Surrogate-model predictions

cubic strontium manganite (111) covered by C15 LuIr₂(111)
functional: estimated r2SCAN+rVV10
remark: this method failed a lab check: work of separation
separation work: 3.98 J/m2

β-Mo₂N(001) covered by 1T-PdTe₂(0001)
functional: estimated r2SCAN+rVV10
separation work: 1.94 J/m2

palladium(111)/TaN-ended tantalum nitride (0001) (ε-TaN structure) stack
functional: estimated r2SCAN+rVV10
remark: this method has passed no lab check, and failed one on pairs that react
ideal work of separation (W_sep): 2.49 J/m2

orthorhombic molybdenum trioxide (100) covered by cubic iridium(110)
functional: estimated r2SCAN+rVV10
remark: this method failed a lab check: work of separation
separation work: 1.7 J/m2

P63/mmc Ti(10-11) on P4/mmm CoPt(101)
functional: estimated r2SCAN+rVV10
separation work: 5.07 J/m2

cubic copper(I) chloride (100) covered by cubic germanium telluride (100)
functional: estimated r2SCAN+rVV10
separation work: 0.49 J/m2

pyrochlore calcium pyrotantalate (110) covered by cubic cadmium selenide (110)
functional: estimated r2SCAN+rVV10
separation work: 0.4 J/m2

4H SiC(10-10) on R-3m RbErO2(0001)
functional: estimated r2SCAN+rVV10
separation work: 0.49 J/m2

La(111) on RuO2(110) (rutile structure)
functional: estimated r2SCAN+rVV10
remark: this method has passed no lab check, and failed one on pairs that react
ideal work of separation (W_sep): 4.7 J/m2

Pnma PtGe(011) on P63mc CdSe(10-10)
functional: estimated r2SCAN+rVV10
remark: this method failed a lab check: work of separation
separation work: 0.75 J/m2

orthorhombic scandium aluminate (100) covered by spinel zinc thioaluminate (110)
functional: estimated r2SCAN+rVV10
separation work: 1.04 J/m2

tetragonal Sr₄P₂O(001) covered by cubic erbium antimonide (100)
functional: estimated r2SCAN+rVV10
remark: this method failed a lab check: work of separation
separation work: 0.69 J/m2